Estimated by a model fitted to DFT

At the surrogate r²SCAN+rVV10 level, Ge4As2Te7(0001) on a SiO2(100) (P4_32_12) substrate shows a work of separation of 1.22 J/m².